monoclinic BaPtNpS3 in P2_1/m, #11 by ML-DFT-HSE06 => predicted band gap Eg 0.0 eV
Pd4InSe8 in P4/mmm by ML-DFT-HSE06 => predicted band gap Eg 0.0 eV
rhombohedral Rb3In4Br9 in R-3m, #166 by ML-DFT-HSE06 => predicted band gap Eg 2.8 eV
monoclinic K5NaTl4S2Br14 in C2, #5 by ML-DFT-HSE06 => predicted band gap Eg 2.4 eV